Estimates, from a fitted model

Columns: ML-estimated Debye temperature [kelvins]; ML-estimated enthalpy of formation [eV per atom]
Cs$_2$Ag$_2$Se$_3$ | 140 -0.74
LaCu$_{0.97}$Sb$_{0.6}$Mg$_{1.4}$ | 260 -0.46
SrGa0.5Al0.5Ge | 280 -0.56
SeF3 | 180 -1.7
Cu2SiO4 | 480 -1.8
TaTlAl | 250 0.00
NdAu4Rb2 | 120 -0.52
Li$_3$ZrTiNb | 280 -0.01
NiSc$_6$Se$_2$ | 300 -1.0
Cd$_6$Mo$_6$N (Fd-3m) | 290 0.07
Dy$_2$CdS$_{3.58}$O$_{0.42}$ (Fd-3m) | 240 -2.0
La$_3$Y$_{13}$S$_{24}$ | 310 -2.4
Na4CdP2 (R-3m) | 270 -0.45
Ta$_{0.72}$Re$_{0.28}$ (Im-3m) | 300 -0.27
Ca$_2$SrAl$_2$N$_4$ | 550 -1.3
In$_3$O$_8$Rb$_7$ | 220 -1.6